Estimates, from a fitted model

# ML-estimated melting temperature T_m [K]; ML-estimated average atomic volume [Å³]; ML-estimated Knoop hardness [HV]
Ge₃Pd₅ | 1272 15.0 440
manganese(III) iodide (MnI₃) | 716 36 90
KSi2 | 1034 26 280
Cd₂K | 611 31 100
Sc₂CI₂ | 1497 24 360
EuCs₃Cl₆ | 968 38 100
Re₉YP₁₃ | 1953 15.0 1300
Tl₉Ni₂Sr | 719 25 130